Estimates from a network trained on simulations for possibly hypothetical materials (not first-principles results):

[ML-r²SCAN+rVV10] CuInTeS (Cc), (021) surface: ionization energy = 5.07 eV
[ML-r²SCAN] Ca15HgO16 (Im-3m), (211) surface: ionization energy = 3.58 eV
[ML-r²SCAN] largely disordered Lu/a-ZrO2, with 4.5 O/nm² at the interface (remark: a learned potential made the glass; this method failed a lab check): effective work function = 3.46 eV
[ML-r²SCAN] crystalline TaTiN2/a-HfO2, with 2 O/nm² at the interface (remark: a learned potential made the glass): unrelaxed work of separation = 3.55 J/m²
[ML-r²SCAN] C dissolved in Ru at 850 K: free energy of segregation to grain boundaries = -1.04 eV
[ML-r²SCAN] Sr2Ga7ZnAs3 (strontium gallium zinc arsenide) (I-4m2, No. 119), (001) surface plane: surface energy = 0.65 J/m2
[ML-r²SCAN+rVV10 with HSE06 band edges] Cu(111)/1L-BiOCl contact (remark: this method failed a lab check): electron barrier = -0.25 eV
[an ML model of a dielectric-dependent hybrid + SOC] PbHfO3/LaAl0.5Sc0.5O3 on BaSnO3(001) (remark: this method failed a lab check): electron barrier from the first layer into the second = 1.88 eV